compound, symmetry, functional, speed of longitudinal sound waves [km/s]
AuPd5Sn3, P63/mcm, ML-DFT-r2SCAN, 4.00
HfTi6CuPd2, P4/mmm, ML-DFT-r2SCAN, 5.41
Ca2Cu4ErO8, Cmmm, ML-DFT-r2SCAN, 5.98
GaTi6V, Amm2, ML-DFT-r2SCAN, 5.57
AlAuF6, P312, ML-DFT-r2SCAN, 4.04
Al3Co2Rh, P-3m1, ML-DFT-r2SCAN, 7.11
MnMo3O24P6, P1, ML-r2SCAN+U, 5.66
HfMg3, P42/mnm, ML-DFT-r2SCAN, 4.58
CN2S2Y6, C2/m, ML-DFT-r2SCAN, 6.40
La5In4AuAl15, I4mm, ML-DFT-r2SCAN, 4.53
ordered FeGa1.5Al2.5, Pmmn, ML-DFT-r2SCAN, 6.10
As4Ca2Ni3Pd, P-4m2, ML-DFT-r2SCAN, 4.86